- (010) GeNb₂O₇ surface (#8), from the bulk band edges: ML-DFT-HSE06 valence band maximum below the vacuum level 8.62 eV
- (011) KC₆O₃CuH₂F₂ surface (#2), from the bulk band edges: ML-r2SCAN+rVV10 valence band maximum below the vacuum level 5.13 eV
- CuZn2InS4 (I-42m), (101) surface, from the bulk band edges: ML-DFT-HSE06 valence band maximum below the vacuum level 6.16 eV
- (111̄) Ba₂V₂S₇ surface (#12), from the bulk band edges: ML-DFT-r2SCAN valence band maximum below the vacuum level 5.87 eV
- (001) Bi₂MoO₆ surface (#12), from the bulk band edges: ML-DFT-r2SCAN valence band maximum below the vacuum level 6.72 eV
- SrLiTeF (P4/nmm), (100) surface, from the bulk band edges: ML-DFT-r2SCAN valence band maximum below the vacuum level 4.45 eV
- (101) ZnErInS₄ surface (#74), from the bulk band edges: ML-DFT-HSE06 (remark: 4f levels left out) valence band maximum below the vacuum level 5.69 eV
- KMo2O2Cl7 (C2/c), (001) surface, from the bulk band edges: ML-r2SCAN+U+rVV10 valence band maximum below the vacuum level 7.36 eV
- (110) LiTlMgF₆ surface (#102), from the bulk band edges: ML-DFT-HSE06 valence band maximum below the vacuum level 10.99 eV
- C4H14BaCl4N2 (P21/c), (010) surface, from the bulk band edges: ML-r2SCAN+rVV10 valence band maximum below the vacuum level 7.02 eV
- ZnIrF6 (R-3), (10-11) surface, from the bulk band edges: ML-DFT-HSE06 valence band maximum below the vacuum level 8.93 eV
- (001) Ca₂ScO₃F surface (#129), from the bulk band edges: ML-DFT-HSE06 valence band maximum below the vacuum level 5.81 eV
- (110) Mg₃WO₆ surface (#139), from the bulk band edges: ML-DFT-r2SCAN valence band maximum below the vacuum level 6.55 eV
- (001) Ca₂MgIn₂O₆ surface (#139), from the bulk band edges: ML-DFT-r2SCAN valence band maximum below the vacuum level 5.06 eV
- (112̄) CaHBr₂ surface (#12), from the bulk band edges: ML-DFT-HSE06 valence band maximum below the vacuum level 7.72 eV
- (100) Sr₂HoInSe₅ surface (#36), from the bulk band edges: ML-r2SCAN+rVV10 (remark: 4f levels left out) valence band maximum below the vacuum level 5.24 eV
- (001) Be(H₂PO₂)₂ surface (#92), from the bulk band edges: ML-r2SCAN+rVV10 valence band maximum below the vacuum level 6.67 eV
- (11̄1) Li₄AlBO₂N₂ surface (#2), from the bulk band edges: ML-DFT-HSE06 valence band maximum below the vacuum level 5.27 eV
- (210) Ca₃LaYAs₄ surface (#82), from the bulk band edges: ML-DFT-HSE06 valence band maximum below the vacuum level 3.84 eV
- ScLa7O12 (P-1), (01-1) surface, from the bulk band edges: ML-DFT-r2SCAN valence band maximum below the vacuum level 5.10 eV
- LaTiClF6 (P4/nmm), (001) surface, from the bulk band edges: ML-DFT-r2SCAN valence band maximum below the vacuum level 8.86 eV
- (100) C₆H₇BrN₂O₃Ca surface (#14), from the bulk band edges: ML-r2SCAN+rVV10 valence band maximum below the vacuum level 6.22 eV
- (001) Ca₂TiO₄ surface (#139), from the bulk band edges: ML-DFT-r2SCAN valence band maximum below the vacuum level 4.63 eV
- (110) spinel Y₂ZnSe₄ surface, from the bulk band edges: ML-DFT-HSE06 valence band maximum below the vacuum level 6.15 eV